Estimates, from a fitted model

Columns: ML-estimated lattice parameter c [Å]; ML-estimated Hill shear modulus [gigapascals]; ML-estimated Debye temperature [kelvins]; ML-estimated highest phonon frequency [cm⁻¹]
Sr3DyIr2O9 (space group P63/mmc) = 11.56, 47.3, 347, 720
Rb3CrF6 (space group I41/a) = 9.39, 16.3, 264, 520
HfSnO (space group P4/nmm) = 9.69, 60, 297, 450
DySiRh (space group P63mc) = 4.341, 64, 330, 340
K2Mg2C6Se6N6O3 (space group P63cm) = 11.52, 6.4, 179, 2400
AgCeSe2 (space group R-3m) = 12.76, 22.0, 198, 170
Sr3YbRhS6 (space group R-3c) = 13.46, 30.4, 268, 340
TiGaRh (space group P-62m) = 3.875, 54, 330, 280
Zr2Al0.42Sn0.58C (space group P63/mmc) = 17.14, 91, 466, 570
Mn2Cr3(AsO)2 (space group I4/mmm) = 10.73, 51, 321, 440
TmZnAsO (space group R-3m) = 16.41, 44.6, 297, 460
LaAl0.9SiPb0.1 (space group I41md) = 17.57, 53, 426, 420
LaGaSO (space group P4/nmm) = 11.83, 35.5, 285, 500
Nb3Cl7.52Br0.48 (space group P-3m1) = 15.11, 16.5, 227, 430
LuFe1.22Ni0.78Si2 (space group I4/mmm) = 11.15, 77, 403, 430
Fe0.1Mn0.9Pt (space group P4/mmm) = 5.82, 94, 325, 240
Sc2NiSi3 (space group P6/mmm) = 5.09, 76, 544, 420
Hf2Fe5CoB2 (space group P4/mbm) = 4.126, 107, 441, 560
LiRhSe2 (space group R-3m) = 13.61, 33.1, 274, 300
Li3H24CrCl6O12 (space group R-3c) = 11.16, 11.9, 359, 3000
Co3Sn2Te1.7Se0.3 (space group R-3m) = 17.83, 41.0, 253, 290
ErSn4V2 (space group I4/mmm) = 7.22, 52, 278, 260
MgGa4As4Se (space group R3m) = 36.82, 36.6, 309, 330
CeGeBO5 (space group P31) = 6.74, 67, 510, 1100
Hf2MgGe2 (space group P4/mbm) = 4.119, 69, 319, 320
Zn3BP3 (space group P4/mmm) = 11.27, 44.7, 380, 780
CeP2BiO8 (space group I41/amd) = 9.79, 47.4, 405, 1100
DyNi6Al4 (space group P-6m2) = 7.47, 71, 427, 390
Co5AsPd2 (space group I4/mcm) = 5.49, 53, 308, 300
ZnFeSe3O8 (space group P63mc) = 10.88, 25.6, 316, 850
TmMn6GaSi5 (space group P6/mmm) = 8.35, 100, 559, 460
Ti4.461Cr0.6Ge2.356Al0.583 (space group P63/mcm) = 5.67, 83, 442, 410